Machine-learning estimates, not calculations

Calculations on tetragonal Ba2Nb5O9(001) deposited on tetragonal FeNi(001) with ML-predicted r2SCAN+rVV10 yield a separation work of 2.17 J/m².
Calculations on tetragonal Hf3Ge2(110) deposited on hexagonal LiPd(0001) with ML-predicted r2SCAN+rVV10 yield a separation work of 3.86 J/m².